According to ML-r²SCAN, amorphous Si39Al33Ta28 oxide (remark: a learned potential made the glass) has a formation energy of -2.97 eV/atom.
At the ML-r²SCAN level, a-HfSiAlOxNy (Hf:Si:Al = 67:20:13, O:N = 94:6) (remark: a learned potential made the glass) shows a static dielectric constant of 14.4.
According to ML-HSE06, Mg15BAsS15 (R3m) has an electronic permittivity of 4.09.
According to ML-r²SCAN+rVV10 with HSE06 band edges, BaO(100) on Sr4P2O(001) has a valence offset (film less substrate) of -1.81 eV.
At the ML-r²SCAN+rVV10 level, amorphous Al48Mg29Co13Pb10 oxynitride with 15% N (remark: a learned potential made the glass) shows a formation energy of -2.54 eV/atom.
According to ML-r²SCAN, the neutral oxygen vacancy in Cs2ZrGe3O9 (P6_3/m) (O-rich) has a formation energy of 3.58 eV.
At the ML-r²SCAN+rVV10 level, Rb2InGe4As7 (P2_1/m) shows a shear modulus of 18.0 GPa.
According to ML-r²SCAN, largely disordered PdTi on amorphous ZrO2 with 2 O/nm² between them (remark: a learned potential made the glass) has a unrelaxed work of separation of 4.22 J/m².
According to ML-r²SCAN, Ni14PtAu (Amm2) has a formation energy of 0.05 eV per atom.
According to ML-r²SCAN, LaMnGa4 (Cmcm) has a formation energy of -0.45 eV per atom.
At the ML-r²SCAN level, Cs2Li2ZrTe4 (C222) shows a bulk modulus of 15.3 GPa.
At the ML-r²SCAN level, the (101) surface of Rb4Ni8Ga (C2/m) shows a work function of 2.31 eV.
At the ML model of a dielectric-dependent hybrid + SOC level, the junction between SrHfO3 and PbHf0.75Ti0.25O3 (substrate: KTaO3(001)) (remark: this method failed a lab check) shows an electron barrier from the first layer into the second of -1.93 eV.
According to ML-r²SCAN+rVV10, amorphous Ti53Ta38La9 oxide (remark: a learned potential made the glass) has a density of 5.89 g/cm³.
According to ML-HSE06, Ga on Cd's site in CdGa4As4S (R3m) (remark: further charges may be stable) has a transition level above valence band (+1/0) of 1.26 eV.
According to ML-r²SCAN, the Dy–Si antisite pair in Eu3Dy2Si3 (Cmm2) (charge: 0) has an energy to exchange two nearby atoms of 2.82 eV.